Estimates for ideal, clean interfaces

Q: What does ML-estimated r²SCAN+rVV10 give for a Pd3B(001) [Pnma]/Co2FeAl(110) [Fm-3m] stack?
A: The interfacial work of separation is 3.99 J/m^2.

Q: What does ML-estimated r²SCAN+rVV10 give for an Y2BiO2(001) [I4/mmm]/Cu2S(100) [P4_32_12] stack (remark: this method failed a lab check: work of separation)?
A: The interfacial work of separation is 2.73 J/m^2.

Task: estimate the ML-estimated r²SCAN+rVV10 result for an Y3Ge5(001) [Fdd2]/Nb2AlC(0001) [P6_3/mmc] stack.
Answer: interfacial work of separation 3.6 J/m^2

Task: estimate the ML-estimated r²SCAN+rVV10 result for a Ni3Si(110) [Pm-3m]/MgRh2O4(110) [Fd-3m] stack (remark: this method failed a lab check: work of separation).
Answer: interfacial work of separation 3.74 J/m^2

Task: estimate the ML-estimated r²SCAN+rVV10 result for a CsPbBr3(010) [Pnma]/YSF(10-10) [P6_3/mmc] stack.
Answer: interfacial work of separation 0.37 J/m^2

Task: estimate the ML-estimated r²SCAN+rVV10 result for a Fe4N(111) [Pm-3m]/ErMg(100) [Pm-3m] stack.
Answer: interfacial work of separation 3.34 J/m^2

Task: estimate the ML-estimated r²SCAN+rVV10 result for a HfB2(10-11) [P6/mmm]/Hf(0001) [P6_3/mmc] stack.
Answer: interfacial work of separation 4.51 J/m^2

Q: What does ML-estimated r²SCAN+rVV10 give for Pm-3m SrTl(111) on Pm-3n V3Sn(100)?
A: The interfacial work of separation is 1.88 J/m^2.

Task: estimate the ML-estimated r²SCAN+rVV10 result for the Hf(0001)/B-terminated TiB2(0001) interface (remark: this method has passed no lab check, and failed one on pairs that react).
Answer: interfacial work of separation 7.87 J/m^2

Q: What does ML-estimated r²SCAN+rVV10 give for Pm-3n Nb3Au(100) on Pnma Ca2GeO4(100) (remark: this method failed a lab check: work of separation)?
A: The interfacial work of separation is 1.55 J/m^2.

Task: estimate the ML-estimated r²SCAN+rVV10 result for a RbAu(110) [Pm-3m]/LaGaO3(100) [Pnma] stack.
Answer: interfacial work of separation 0.66 J/m^2

Q: What does ML-estimated r²SCAN+rVV10 give for an AlInAs2(112) [P-4m2] [zincblende (110)]/KBr(110) [Fm-3m] stack?
A: The interfacial work of separation is 0.29 J/m^2.

Q: What does ML-estimated r²SCAN+rVV10 give for Pm-3m LiTl(100) on Pm-3m LaSn3(111)?
A: The interfacial work of separation is 1.15 J/m^2.

Q: What does ML-estimated r²SCAN+rVV10 give for Ga(010) on Nb-ended Nb2AlC(0001) (211 MAX structure) (remark: this method has passed no lab check, and failed one on pairs that react)?
A: The interfacial work of separation is 3.92 J/m^2.

Q: What does ML-estimated r²SCAN+rVV10 give for F-43m InP(100) on Fm-3m GeTe(100)?
A: The interfacial work of separation is 1.14 J/m^2.

Task: estimate the ML-estimated r²SCAN+rVV10 result for a Rh(111) [Fm-3m]/Li2AgSb(110) [F-43m] stack (remark: this method failed a lab check: work of separation).
Answer: interfacial work of separation 2.63 J/m^2

Q: What does ML-estimated r²SCAN+rVV10 give for a Co2MnSi(111) [Fm-3m]/Ca3GeO(110) [Imma] stack (remark: this method failed a lab check: work of separation)?
A: The interfacial work of separation is 2.36 J/m^2.

Task: estimate the ML-estimated r²SCAN+rVV10 result for a TiSb2(112) [I4/mcm]/YH2(111) [Fm-3m] stack.
Answer: interfacial work of separation 1.69 J/m^2

Q: What does ML-estimated r²SCAN+rVV10 give for R-3m B13C2(0001) on Pnma LaRhO3(110) (remark: this method failed a lab check: work of separation)?
A: The interfacial work of separation is 4.39 J/m^2.

Task: estimate the ML-estimated r²SCAN+rVV10 result for a Zr3GeO8(103) [I-42m]/CaSb2O6(11-20) [P-31m] stack.
Answer: interfacial work of separation 2.23 J/m^2

Q: What does ML-estimated r²SCAN+rVV10 give for a Co(10-10) [P6_3/mmc]/Cu3Al(100) [Pmmn] stack?
A: The interfacial work of separation is 3.44 J/m^2.

Q: What does ML-estimated r²SCAN+rVV10 give for Pm-3m ScPd3(111) on Fdd2 PtF4(100) (remark: this method failed a lab check: work of separation)?
A: The interfacial work of separation is 2.33 J/m^2.

Task: estimate the ML-estimated r²SCAN+rVV10 result for R-3m KLaO2(0001) on P-31m InSiTe3(0001).
Answer: interfacial work of separation 0.46 J/m^2

Task: estimate the ML-estimated r²SCAN+rVV10 result for an Al(111) [Fm-3m]/V3B2(100) [P4/mbm] stack.
Answer: interfacial work of separation 3.8 J/m^2